Machine-learning estimates, not calculations

monoclinic HfO2 [P21/c], Lu on Hf's site next to interstitial O by ML-HSE06 → binding energy of the complex ((Lu(Hf)-Oᵢ) (q = 0) formed from Lu(Hf) (q = -1) + Oᵢ (q = +1), positive = bound) 0.61 eV